Learned estimates of DFT results for materials that may not exist:

At the ML-HSE06 hybrid DFT level, the (100) surface of Ca2CuFeO3Se (P4/nmm) (from the bulk band edges) shows an ionization potential (IP) of 4.30 eV.
According to ML-HSE06 hybrid DFT, ordered Sb2Te0.25Se2.5S0.25 (R3m, No. 160) has a predicted Eg of 0.72 eV.
At the ML-HSE06 hybrid DFT level, Ca1 F8 Li2 Re1 (P2/m, No. 10) shows a predicted Eg of 3.60 eV.
At the ML model of an optimally tuned hybrid with spin-orbit coupling level, ZnCd2Ga3Sb3Te3 (P2/c) shows a predicted Eg of 0.89 eV.